Calculated results with some random noise added

monoclinic HfO2 in P21/c, F on O's site | approximate DFT-HSE06 | (+1/0) level relative to the valence band maximum: 6.29 eV